Estimated by a model fitted to DFT

Formula	Space group	System	Theory	Remark	Result
monoclinic ZrO2	P21/c	nearest-neighbour pair of Sb occupying one Zr site and a vacancy on the O sublattice	surrogate HSE06	shallow levels aren't counted	CBM-referenced depth of ε(0/-1) 1 eV
La2O3	P-3m1	Cl migration by the vacancy mechanism, hexagonal, on O's site, paired with a vacancy of O, charge +1	estimated r2SCAN	-	migration energy 2.63 eV
bulk hexagonal BN	-	Fe substituting for B adjacent to a single C atom replacing B	surrogate HSE06	shallow levels aren't counted	energy of the 0/-1 transition above the valence band top 4.73 eV
SiC	F-43m	+1 state of Ni_Si + V_Si complex, 3C	ML-r2SCAN	-	rate-limiting migration barrier 5.15 eV